Neural-network predictions:

With ML-r2SCAN with HSE06 band edges, we obtain for Fᵢ in hexagonal AlSeF in P6₃/mmc, No. 194 (remark: further charges may be stable) an acceptor ionization energy (1-/0) of 1.20 eV.
With ML-r2SCAN+rVV10 with HSE06 band edges, we obtain for Ir (111) bonded to LaInO₃ (010) a Schottky barrier to the conduction band of 2.16 eV.
Calculations on Hᵢ in orthorhombic ScTaO₄ in Pnc2, No. 30 with ML-DD-RSH-CAM (remark: further charges may be stable) yield an acceptor ionization energy (1-/0) of 5.81 eV.
Calculations on the junction between KTaₓNb₁₋ₓO₃ (x = 0.5) and BaTiO₃ grown on KTaO₃(001) with an ML model of a dielectric-dependent hybrid+SOC (remark: this method failed a lab check) yield a ΔEv (KTa₀.₅Nb₀.₅O₃ relative to BaTiO₃) of -0.27 eV.
With ML-DFT-r2SCAN, we obtain for triclinic Sr₆Pt₂In in P1̄, No. 2 a heat of formation of -0.57 eV per atom.
Calculations on orthorhombic Y₂Al₂PbS₇ in Pnma, No. 62 with ML-DFT-HSE06 (remark: without LO-TO splitting) yield a highest Γ-point phonon frequency of 499 1/cm.
Calculations on monoclinic LaCr₃Sc₄O₁₂ in Pm, No. 6 with ML-DFT-HSE06 yield a heat of formation of -3.20 eV per atom.
With ML-DFT-HSE06, we obtain for amorphous MgO-SiO₂-Al₂O₃ (33.9 mol% SiO₂ and 17 mol% Al₂O₃, balance MgO) (remark: a learned potential made the glass) a predicted band gap including tail states of 5.20 eV.